Properties predicted by machine learning for materials that may not exist:

(010) triclinic C24H20O2N8S16 surface (P-1)
functional: ML-r2SCAN+rVV10
IP: 4.78 eV

(10-11) trigonal CsCuGaAt5 surface (P3)
functional: ML-r2SCAN+rVV10
IP: 5.18 eV

(001) orthorhombic Zn2InPS2 surface (Imm2)
functional: ML-r2SCAN+rVV10
IP: 5.67 eV

RbKMg2Sb2 (P4mm), (104) surface
functional: ML-r2SCAN+rVV10
IP: 3.53 eV